Machine-learning estimates, not calculations

We ran ML-estimated HSE06 hybrid DFT on Ca on B's site next to interstitial vanadium (V, which isn't a vacancy) in h-BN [P63/mmc] and found that its binding energy of the complex ((Ca_B–vanadium_i)^{1+} formed from Ca_B^{1-} + vanadium_i^{2+}, > 0 is attractive) is 3.51 eV.